{"compound": "InNi2Pd3PbAu3", "space_group": "No. 63", "method": "ML-r2SCAN+U", "bulk modulus [GPa]": 139}
{"compound": "a-ZrO2-Y2O3-HfO2 (molar ratio 61:13:26)", "method": "ML-r2SCAN+rVV10", "remark": "a learned potential made the glass", "density [g/cm³]": 6.37}
{"compound": "ZnO(0001) with a RhPb overlayer", "method": "ML-r2SCAN with HSE06 band edges", "remark": "this method failed a lab check", "electron barrier [eV]": -0.52}
{"compound": "a-SnO2-TeO2-Al2O3-ZnO (molar ratio 68.1:21.3:6.4:4.3)", "method": "ML-r2SCAN", "remark": "a learned potential made the glass", "static dielectric constant": 14.4}
{"compound": "Cu2GeAs2O6", "space_group": "No. 147", "method": "ML-r2SCAN and r2SCAN+rVV10", "electronic permittivity": 4.28}
{"compound": "crystalline Ti3Ir/amorphous Al2O3 interface", "method": "ML-r2SCAN", "remark": "a learned potential made the glass; this method failed a lab check", "effective work function [eV]": 3.89}
{"compound": "Ba5Se4S", "space_group": "No. 71", "system": "F dopant on a Se site (F_Se)", "method": "ML-r2SCAN+rVV10 with HSE06 band edges", "remark": "further charges may be stable", "transition level above valence band (+1/0) [eV]": 2.82}
{"compound": "Zn2NiF6", "space_group": "No. 162", "method": "ML-r2SCAN", "remark": "without LO-TO splitting", "highest zone-center phonon frequency [cm-1]": 486}
{"compound": "Sr3CuTe5", "space_group": "No. 63", "method": "ML-r2SCAN, quasi-harmonic to first order", "mean linear thermal expansion at 300 K by r2SCAN [10⁻⁶/K]": 19.1}
{"compound": "FeTi7", "space_group": "No. 194", "method": "ML-r2SCAN", "shear modulus [GPa]": 45.6}
{"compound": "CaSnI4", "space_group": "No. 12", "system": "(100) slab", "method": "ML-r2SCAN+rVV10", "ionization energy [eV]": 6.14}
{"compound": "Co3Mn2W(PO4)6", "space_group": "No. 1", "method": "ML-HSE06", "predicted band gap [eV]": 1.13}